Machine-learning estimates for possibly hypothetical materials

| Compound | Functional | Remark | Work of separation [J/m^2] |
|---|---|---|---|
| R-3m Bi4Se3(0001) on P4/nmm CaHBr(001) | ML-r2SCAN+rVV10 | this method failed a lab check | 0.20 |
| cubic ZrN (100) covered by tetragonal BiOF (001) | ML-r2SCAN+rVV10 | this method failed a lab check | 1.29 |
| P-43m Cu3TaS4(110) on C2/m MgV2O6(001) | ML-r2SCAN+rVV10 | this method failed a lab check | 0.64 |
| cubic TaN (100) covered by hexagonal FeSn (0001) | ML-r2SCAN+rVV10 | this method failed a lab check | 2.50 |
| Fm-3m Cs2GeF6(111) on P42/mnm ZnSb2O6(101), fit 2 | ML-r2SCAN+rVV10 | this method failed a lab check | 0.41 |
| hexagonal AlN (10-10) covered by cubic MnO (100), fit 2 | ML-r2SCAN+rVV10 | this method failed a lab check | 1.86 |
| cubic Nb<sub>3</sub>Au (100) covered by hexagonal Ru (0001), fit 2 | ML-r2SCAN+rVV10 | this method failed a lab check | 4.93 |
| P63/mmc InGaO3(0001) on P-3m1 La2O3(0001) | ML-r2SCAN+rVV10 | this method failed a lab check | 1.42 |
| cubic TbHg (110) covered by monoclinic As<sub>2</sub>S<sub>3</sub> (010) | ML-r2SCAN+rVV10 | this method failed a lab check | 2.13 |
| hexagonal SrAg<sub>5</sub> (10-10) covered by hexagonal Mg (0001) | ML-r2SCAN+rVV10 | this method failed a lab check | 1.62 |
| tetragonal Cu<sub>2</sub>ZnGeSe<sub>4</sub> (001) covered by cubic Au (100) | ML-r2SCAN+rVV10 | this method failed a lab check | 1.05 |
| cubic SrF<sub>2</sub> (111) covered by cubic CuI (110) | ML-r2SCAN+rVV10 | this method failed a lab check | 0.21 |